# Approximate values from a learned model for possibly hypothetical materials (not calculations)

Task: estimate the ML-r2SCAN meta-GGA result for an Al3Ru/a-Al2O3 gate stack, with 4.5 O/nm² at the interface (remark: a learned potential made the glass; this method failed a lab check).
Answer: Φm,eff 3.81 eV